Machine-learning estimates, not calculations

We ran estimated DFT-HSE06 on S on C's site next to interstitial Co in C (Fd-3m) (remark: shallow levels aren't counted) and found that its transition level above valence band (+1/0) is 3.29 eV.
When a Hf antisite on the O site next to Nb incorporated on the Hf sublattice in monoclinic HfO2 (#14) is calculated with ML-estimated DFT-HSE06 (remark: shallow levels aren't counted), the transition level above valence band (+5/+4) is 2.63 eV.
When C on N's site next to Mg on Si's site in beta-Si3N4 (P63/m) is calculated with estimated DFT-HSE06 (remark: shallow levels aren't counted), the transition level above valence band (+1/0) is 1.23 eV.
When B incorporated on the Si sublattice next to Sn incorporated on the Si sublattice in hafnon (HfSiO4) is calculated with surrogate DFT-HSE06 (remark: shallow levels aren't counted), the transition level above valence band (+2/+1) is 0.09 eV.